Estimated by a model fitted to DFT

ML-HSE06 hybrid DFT predicts that O-site As neighboring La-site Y in A-type lanthanum oxide has a binding energy (positive if they attract) (As_O(+1) + Y_La(0) → As_O–Y_La(+1)) of 0.47 eV.
estimated HSE06 hybrid DFT gives Mo-site Li neighboring Mo-site Li in 2H-molybdenum disulfide [No. 194] a binding energy (positive if they attract) (Li_Mo(0) + Li_Mo(0) → Li_Mo–Li_Mo(0)) of 1.79 eV.